A machine-learned model estimated all of the following values to approximate the stated functional; they are not calculations or measurements. Some random noise has been added.

The predicted work of separation (relaxed, with the impurity staying on whichever surface gives the lower energy) for the Cu(111)/Mo2N(001) interface with boron at a coverage of 0.20 ML (remark: not checked against measurements), using ML-r2SCAN, is about 2.7 J m⁻².
The binding energy for neutral defects (positive if bound) for the S-Ni pair (S_{Si}–Ni_{i}) in diamond cubic elemental silicon (Fd-3m), according to ML-HSE06, is 1.0 eV.
For the pairing energy (neutral pair from neutral constituents, isolated defects minus complex) of the cobalt-manganese pair (Co_{i}–Mn_{i}) in Ge, ML-HSE06 yields 1.6 eV.
What does ML-r2SCAN give for the segregation energy (best interface site versus semiconductor bulk, negative values favour pile-up) of a single ruthenium interstitial at the SiGe(100) face beneath a layer of GdSi (remark: an idealized interface)? -4.0 eV.
The ML-HSE06 result for the vacancy-dopant cluster binding energy (amount by which the neutral cluster lies below all its isolated neutral parts) of the Bi3SbV cluster in diamond cubic Si (Fd-3m, cubic) is 6.7 eV.
If ML-HSE06 is used for Ga on Si's site next to Sn on Si's site in diamond cubic Si (Fd-3m), the resulting binding energy (positive if they attract) (between neutral defects) is about 0.0 eV.
We consider the complex formed by a Co dopant on a Si site and S at an interstitial site in zinc blende Si<sub>0.5</sub>Ge<sub>0.5</sub> (#216, ordered alloy structure), for which the ML-HSE06 binding energy (positive if they attract) (between neutral defects) is about 1.60 eV.
The value we adopt for the ML-r2SCAN relaxed interfacial work of separation of the Au(111)/W2C(111) stack with 3.1 boron atoms per square nanometre between the layers (remark: not checked against measurements) is about 2.0 J m⁻².
Within ML-HSE06, the incremental binding energy (separate cluster and interstitial minus the combined complex, all neutral) for an interstitial niobium atom trapped by a dopant-vacancy complex of composition Bi2V in diamond cubic Si comes to about 2.25 eV.
Entry for a layer of Nb(110) on a substrate of Ta2C(01-11) with 11.5 carbon atoms per square nanometre sandwiched between them (remark: not checked against measurements): ML-r2SCAN relaxed separation energy per unit area = 3.28 J m⁻².
The ML-HSE06 functional places the pair binding energy for neutral defects (energy cost of separating the pair) for a tungsten–nickel defect pair (W_B–Ni_B) in cubic AsB (F-43m, cubic) at 0.63 eV.
The ML-HSE06 prediction for the binding energy (neutral pair from neutral constituents, energy released on pairing) of a vacancy of Si next to interstitial Cr in zinc-blende SiGe (F-43m, an ordered alloy) is about 2.8 eV.
